Neural-network predictions for real and hypothetical materials

tetragonal Zr2TiAl2Pd2 (I4/mmm) | ML-r2SCAN meta-GGA | unscreened Drude ħω_p: 3.3 eV